Surrogate-model predictions

formula & space group & case & method & remark & result \\
\hline
ordered Hf$_{0.5}$Zr$_{0.5}$O$_2$ & Pc, monoclinic & $\mathrm{La_{Hf}}$–$\mathrm{Re_{Zr}}$, an ordered alloy & estimated HSE06 & shallow levels aren't counted & (2−/1−) level relative to the valence band maximum 4.64 eV \\
monoclinic HfO$_2$ & P2$_1$/c, monoclinic & $\mathrm{Nb_{Hf}}$–$\mathrm{Zr_{Hf}}$ & ML-predicted HSE06 & shallow levels aren't counted & (0/1+) level relative to the valence band maximum 3.75 eV \\
wurtzite GaN & P63mc & Te on N's site next to interstitial F & estimated HSE06 & - & pair binding energy (positive = bound) for $\mathrm{Te_{N}}$[1+] + $\mathrm{F_{i}}$[1−] -> ($\mathrm{Te_{N}}$–$\mathrm{F_{i}}$)[0] 0.88 eV \\
2H-WSe2 & P63/mmc & Ti on W's site next to Zr on W's site & estimated HSE06 & shallow levels aren't counted & (1−/0) level relative to the valence band maximum 0.15 eV \\
Si & Fd-3m, cubic & migration of the $\mathrm{Cd_{Si}}$–$\mathrm{V_{Si}}$ pair, diamond-cubic, doubly positive & estimated r2SCAN & - & migration barrier 1.61 eV \\
rutile SnO$_2$ & P4$_2$/mnm, tetragonal & $\mathrm{I_{O}}$–$\mathrm{H_{i}}$ & ML-HSE06 & - & pair binding energy (positive = bound) for $\mathrm{I_{O}}$[3+] + $\mathrm{H_{i}}$[1+] -> ($\mathrm{I_{O}}$–$\mathrm{H_{i}}$)[4+] -0.82 eV \\
3C-SiC & F-43m, cubic & $\mathrm{P_{Si}}$–$\mathrm{V_{C}}$ & surrogate HSE06 & shallow levels aren't counted & (0/1+) level relative to the valence band maximum 1.9 eV \\
2H-WS2 & P63/mmc & interstitial C next to interstitial H & ML-HSE06 & - & pair binding energy (positive = bound) for neutral pair from neutral constituents 2.47 eV \\
low quartz (SiO$_2$) & - & $\mathrm{Hf_{Si}}$–$\mathrm{N_{i}}$ & surrogate HSE06 & shallow levels aren't counted & (1+/2+) level's depth below the conduction band minimum 7 eV \\
zinc blende AlAs & - & $\mathrm{S_{As}}$–$\mathrm{Na_{i}}$ & ML-predicted HSE06 & - & pair binding energy (positive = bound) for neutral pair from neutral constituents 0.13 eV \\
zinc-blende InP & F-43m & Ge on In's site next to N on P's site & estimated HSE06 & - & pair binding energy (positive = bound) for n-type limit, E$_F$ = E$_c$ -0.09 eV \\
hexagonal GeO$_2$ & - & $\mathrm{Hf_{Ge}}$–$\mathrm{Sc_{Ge}}$ & estimated HSE06 & - & pair binding energy (positive = bound) for $\mathrm{Hf_{Ge}}$[0] + $\mathrm{Sc_{Ge}}$[0] -> ($\mathrm{Hf_{Ge}}$–$\mathrm{Sc_{Ge}}$)[0] 0.41 eV \\
InGaZnO$_4$ & P2/m, monoclinic & $\mathrm{Mg_{Zn}}$–$\mathrm{Ta_{In}}$, an ordered alloy & estimated HSE06 & - & pair binding energy (positive = bound) for neutral pair from neutral constituents 0.06 eV \\
ZrO$_2$ & P4$_2$/nmc, tetragonal & interstitial Ag ($\mathrm{Ag_{i}}$) diffusion, tetragonal, doubly positive & estimated HSE06 & - & migration barrier 1.93 eV \\
HfSiO4 & I41/amd & Ga on Si's site next to O on Hf's site & ML-HSE06 & shallow levels aren't counted & (1−/0) level relative to the valence band maximum 1.75 eV \\
TiC & Fm-3m & F migration by the vacancy mechanism, rock-salt, on C's site, paired with a vacancy of C & estimated r2SCAN & - & migration barrier 3.22 eV \\